Estimated by a model fitted to DFT

Crystal	Functional	Remark	Work of separation [J/m²]
YIr2(110)/MgS(100) stack	surrogate r2SCAN+rVV10	this method failed a lab check: work of separation	1.73
Pm-3m TmIn3(100) on P42/mnm MgSb2O6(100)	surrogate r2SCAN+rVV10	this method failed a lab check: work of separation	3.06
Ti2AlC(0001)/trigonal La2O3(0001) stack	surrogate r2SCAN+rVV10	this method failed a lab check: work of separation	2.25
BaWO4(001)/K2PtS2(011) stack	surrogate r2SCAN+rVV10	-	0.49
ScRh3(110)/Mo(110) stack	surrogate r2SCAN+rVV10	-	5.01
Pnma Ca2Si(100) on Pnma BaCl2(100)	surrogate r2SCAN+rVV10	-	0.61
RuO2(101)/Mo2B(001) stack	surrogate r2SCAN+rVV10	-	4.63
Ti3InN(100)/LaAsTe(101) stack	surrogate r2SCAN+rVV10	this method failed a lab check: work of separation	1.94
Ta2Si(211)/Ge2ON2(100) stack	surrogate r2SCAN+rVV10	this method failed a lab check: work of separation	3.25
Fm-3m Co(100) on F-43m AlSb(110)	surrogate r2SCAN+rVV10	this method failed a lab check: work of separation	2.2
YbIn(111)/ZrRu(100) stack	surrogate r2SCAN+rVV10	-	3.53
BiF3(010)/Sb2Te3(0001) stack	surrogate r2SCAN+rVV10	-	0.24